These calculated values have been blurred a little, so none is exact

{"compound": "alpha-Al2O3", "system": "nearest-neighbour configuration of one Zn atom in place of a host Al atom and Ge substituting for Al", "method": "approximate HSE06", "Fermi-level-dependent binding energy at the valence band's top [eV]": -0.57}
{"compound": "HfZrO4", "space_group": "Pc", "system": "Y-on-Zr substitution next to a single Ta atom replacing Hf, an ordered alloy", "method": "approximate HSE06", "remark": "some electrons of Ta_Hf–Y_Zr(-3) may be the host's own", "charge transition level (-1/-3) below the conduction band minimum [eV]": 0.64}
{"compound": "4H-SiC", "space_group": "P63mc", "system": "Al substituting for Si paired with an O_i interstitial", "method": "approximate HSE06", "0/-1 level, VBM-referenced [eV]": 1.31}
{"compound": "wurtzite GaN", "space_group": "P63mc", "system": "nearest-neighbor pair of the Ga vacancy and a Fe atom occupying a Ga site", "method": "approximate HSE06", "-1/-2 thermodynamic level (from VBM) [eV]": 2.33}
{"compound": "beta-Si3N4", "system": "O on N's site next to Si on N's site", "method": "approximate HSE06", "remark": "some electrons of O_N–Si_N(-4) may be the host's own; O_N–Si_N(-4) may not be converged", "distance of the -2/-4 level below the conduction band [eV]": 0.15}
{"compound": "monoclinic HfO2", "space_group": "P21/c", "system": "La on Hf's site next to interstitial Cu", "method": "approximate HSE06", "0/-2 level relative to the VBM [eV]": 4.93}
{"compound": "β-Ga2O3", "space_group": "C2/m", "system": "Ca in place of one Ga atom next to an In atom occupying a Ga site", "method": "approximate HSE06", "thermodynamic +1/0 level above the valence band [eV]": 0.05}
{"compound": "monoclinic ZrO2", "space_group": "P21/c", "system": "single H interstitial with N on the O sublattice as its nearest neighbour", "method": "approximate HSE06", "charge-conserving binding energy for N_O(-1) + H_i(-1) → N_O–H_i(-2) [eV]": -0.28}
{"compound": "wurtzite AlN", "system": "S_N-N_i pair", "method": "approximate HSE06", "remark": "S_N–N_i(+4) has rearranged away from the named sites; S_N–N_i(+4) may not be converged", "pair binding energy (S_N(+1) + N_i(+3) → S_N–N_i(+4)) [eV]": -0.41}
{"compound": "zinc-blende InP", "system": "Si on In's site next to interstitial H", "method": "approximate HSE06", "energy released by the reaction Si_In(+1) + H_i(-1) → Si_In–H_i(0) [eV]": 0.86}
{"compound": "silicon", "system": "P on the Si sublattice and substitutional Ga on the Si site on neighbouring sites", "method": "approximate HSE06", "binding energy when E_F lies at mid-gap [eV]": 0.69}
{"compound": "hafnon (HfSiO4)", "system": "first-neighbour pair formed by N occupying one O site and P substituting for Si", "method": "approximate HSE06", "remark": "N_O–P_Si(+5) may not be converged", "transition level for +5/+2 relative to the VBM [eV]": 0.17}
{"compound": "GaAs", "system": "Zn substituting Ga and migrating via a Ga vacancy with charge -4, zinc-blende", "method": "approximate HSE06", "remark": "The guest and the vacancy have formal charges of one sign, so they may repel, and be kept together only by the definition", "migration energy (in all three dimensions) [eV]": 1.84}
{"compound": "wurtzite ZnO", "space_group": "P63mc", "system": "S atom occupying an O site next to a Si_Zn substitution", "method": "approximate HSE06", "binding energy for S_O(0) + Si_Zn(+2) → S_O–Si_Zn(+2) [eV]": -0.49}
{"compound": "rhombohedral LaAlO3", "system": "Mg at an Al site beside substitutional Mg on the Al sublattice", "method": "approximate HSE06", "remark": "the host may rearrange around Mg_Al–Mg_Al(+2)", "binding energy when E_F lies at the valence band's top [eV]": 0.34}
{"compound": "α-quartz SiO2", "space_group": "P3221", "system": "interstitial H beside Al on the Si site", "method": "approximate HSE06", "binding energy with pair and constituents neutral [eV]": 6.6}
{"compound": "C", "space_group": "Fd-3m", "system": "substitutional Ge on the C sublattice paired with an O atom occupying a C site", "method": "approximate HSE06", "location of ε(-1/-2) above the valence band edge [eV]": 4.33}